Machine-learning estimates, not calculations

At the surrogate HSE level, the beryllium–molybdenum complex (Beᵢ–Mo_{Al}) in theta-Al₂O₃ shows a binding energy of the complex for Fermi level in the middle of the gap (energy released on pairing) of -0.16 eV.
At the surrogate HSE level, Si on Ga's site next to interstitial Cr in wurtzite GaN (P63mc) (remark: shallow levels aren't counted) shows a (+2/+1) double donor level above the valence band of 2.16 eV.
At the ML-r²SCAN level, migration of the phosphorus interstitial in HfO₂ (Pca2₁) (polar orthorhombic, q=+3) shows a migration barrier of 1.44 eV.
At the ML-predicted r²SCAN level, Ar migration by the interstitial mechanism in HfSiO4 (I41/amd) (zircon-type, charge 0) shows a migration barrier of 0.15 eV.
At the estimated HSE level, the oxygen–nickel complex (Oᵢ–Niᵢ) in C (Fd3̄m) shows a binding energy of the complex for Niᵢ (q = 0) + Oᵢ (q = 0) -> (Niᵢ-Oᵢ) (q = 0) (energy released on pairing) of 1.63 eV.
At the estimated HSE level, interstitial Fe next to interstitial Ni in 4H-SiC (P63mc) shows a binding energy of the complex for Feᵢ (q = +1) + Niᵢ (q = +1) -> (Feᵢ-Niᵢ) (q = +2) (energy released on pairing) of 0.14 eV.
At the ML-estimated HSE level, a complex of interstitial vanadium and oxygen-site fluorine in α-quartz SiO₂ (P3₂21) shows a binding energy of the complex for Fermi level in the middle of the gap (energy released on pairing) of 0.54 eV.
At the ML-estimated HSE level, the hydrogen–selenium complex (Hᵢ–Se_{O}) in β-Ga₂O₃ shows a binding energy of the complex for neutral pair from neutral constituents (energy released on pairing) of 0.04 eV.